K3NaV2O7 (space group P-1), at T = 300 K
functional: ML-DFT (r2SCAN)
constant-volume heat capacity: 2.06 MJ/(m³ K)